Calculated results with some random noise added

| compound | space group | system | theory | remark | result |
|---|---|---|---|---|---|
| monoclinic HfO2 | - | La on Hf's site next to Sc on Hf's site | approximate HSE06 | - | binding energy evaluated at mid-gap 0.07 eV |
| diamond cubic Si | Fd-3m | single Al atom replacing Si as a nearest neighbour of a single S atom replacing Si | approximate HSE06 | - | binding energy when E_F lies at mid-gap 1.87 eV |
| θ-Al2O3 | - | Ga at a site normally held by Al paired with Si at a site normally held by Al at nearest-neighbour distance | approximate HSE06 | - | binding energy (attraction positive) for Ga_Al(0) + Si_Al(+1) → Ga_Al–Si_Al(+1) -0.37 eV |
| 4H-SiC | - | oxygen in place of one carbon atom beside carbon on the silicon site | approximate HSE06 | - | binding energy (positive if they attract) (C_Si(0) + O_C(+1) → C_Si–O_C(+1)) 2.37 eV |
| 2H-AlN | - | nearest-neighbor pair of Hf on the Al site and Ga substituting for Al | approximate HSE06 | - | binding energy (positive if they attract) (Fermi level at mid-gap) -0.11 eV |
| monoclinic ZrO2 | P21/c | Ca_Zr-F_O complex | approximate HSE06 | - | binding energy at E_F = mid-gap 0.99 eV |
| hexagonal La2O3 | P-3m1 | Sr-on-La substitution and the N-on-O substitution side by side | approximate HSE06 | the host may rearrange around N_O–Sr_La(+2); the host may rearrange around N_O(+3); N_O(+3) may not be converged | energy released by the reaction N_O(+3) + Sr_La(-1) → N_O–Sr_La(+2) 1.02 eV |
| β-Ga2O3 | - | nearest-neighbor pair of substitutional titanium on the gallium sublattice and hafnium substituting for gallium | approximate HSE06 | - | complex binding energy with E_F at the host's own trapped hole's level -0.2 eV |
| rutile SnO2 | - | nearest-neighbor pair of a V_O vacancy and niobium in place of one tin atom | approximate HSE06 | - | binding energy (positive if they attract) (between neutral defects) -0.45 eV |
| zinc-blende InP | - | N_P-O_P pair | approximate HSE06 | - | binding energy (positive if they attract) (between neutral defects) -0.04 eV |
| wurtzite GaN | - | C on Ga's site next to interstitial F | approximate HSE06 | C_Ga–F_i can rearrange into a lower defect; F_i can rearrange into a lower defect | E_B (neutral) 3.72 eV |
| germanium | - | arsenic replacing a germanium atom paired with bismuth replacing a germanium atom | approximate HSE06 | - | binding energy for As_Ge(+1) + Bi_Ge(+1) → As_Ge–Bi_Ge(+2) -0.46 eV |